Machine-learning estimates, not calculations

## zinc-blende ZnS, defect pair of a F interstitial defect and a H interstitial defect
ML-estimated HSE06 hybrid DFT results
binding energy (energy cost of separating the pair) for p-type limit, E_F = E_v: 0.34 eV

## ZB InP, defect pair of In-site B and In-site Ta
ML-HSE06 hybrid DFT results
binding energy (energy cost of separating the pair) for B_In (q = 0) + Ta_In (q = +1) -> (B_In-Ta_In) (q = +1): 0.03 eV

## monoclinic InGaZnO₄ [P2/m, No. 10], defect pair of O-site P and interstitial O, ordered alloy structure
ML-estimated HSE06 hybrid DFT results
binding energy (energy cost of separating the pair) for P_O (q = +3) + Oᵢ (q = 0) -> (P_O-Oᵢ) (q = +3): 2.83 eV

## wurtzite GaN [P63mc], Sc on Ga's site next to interstitial Fe
estimated HSE06 hybrid DFT results
binding energy (energy cost of separating the pair) for n-type limit, E_F = E_c: 0.34 eV

## C-type Y₂O₃, defect pair of Y-site Nb and O-site Te
ML-estimated HSE06 hybrid DFT results
binding energy (energy cost of separating the pair) for n-type limit, E_F = E_c: 1.27 eV

## w-AlN, defect pair of Al-site B and Al-site Ta
surrogate HSE06 hybrid DFT results
binding energy (energy cost of separating the pair) for neutral defects: 0.5 eV

## HfZrO4 [Pc], B on Zr's site next to N on O's site, an ordered alloy
ML-HSE06 hybrid DFT results
binding energy (energy cost of separating the pair) for B_Zr (q = 0) + N_O (q = +4) -> (B_Zr-N_O) (q = +4): 4.08 eV

## c-BN, defect pair of a N-on-B antisite defect and B-site Ta
estimated HSE06 hybrid DFT results
binding energy (energy cost of separating the pair) for N_B (q = 0) + Ta_B (q = +2) -> (N_B-Ta_B) (q = +2): 1.23 eV

## β-Si3N4 [P63/m], Sn on Si's site next to Te on N's site
surrogate HSE06 hybrid DFT results
binding energy (energy cost of separating the pair) for neutral defects: 1.2 eV

## zinc-blende GaP, defect pair of Ga-site Nb and P-site Te
ML-predicted HSE06 hybrid DFT results
binding energy (energy cost of separating the pair) for Nb_Ga (q = +2) + Te_P (q = +1) -> (Nb_Ga-Te_P) (q = +3): -0.76 eV

## 4H-SiC, defect pair of C-site Cl and C-site S
ML-estimated HSE06 hybrid DFT results
binding energy (energy cost of separating the pair) for Cl_C (q = +3) + S_C (q = +2) -> (Cl_C-S_C) (q = +5): -2.42 eV

## diamond cubic Si [Fd3̄m, No. 227], defect pair of substitutional Ag and substitutional P
ML-predicted HSE06 hybrid DFT results
binding energy (energy cost of separating the pair) for neutral defects: 1.51 eV

## diamond-cubic Ge [Fd-3m], interstitial Co next to interstitial Ni
ML-predicted HSE06 hybrid DFT results
binding energy (energy cost of separating the pair) for Coᵢ (q = +1) + Niᵢ (q = 0) -> (Coᵢ-Niᵢ) (q = +1): 0.11 eV

## cubic Sc₂O₃, defect pair of Sc-site Mo and Sc-site Mo
surrogate HSE06 hybrid DFT results
binding energy (energy cost of separating the pair) for Mo_Sc (q = 0) + Mo_Sc (q = 0) -> (Mo_Sc-Mo_Sc) (q = 0): 0.65 eV

## monoclinic HfO₂, defect pair of O-site N and Hf-site Sn
ML-estimated HSE06 hybrid DFT results
binding energy (energy cost of separating the pair) for neutral defects: 0.31 eV

## alpha-SnO [P4/nmm, No. 129], defect pair of O-site Br and Sn-site Na
ML-HSE06 hybrid DFT results
binding energy (energy cost of separating the pair) for Br_O (q = +1) + Na_Sn (q = -1) + h⁺ -> (Br_O-Na_Sn) (q = +1): 0.58 eV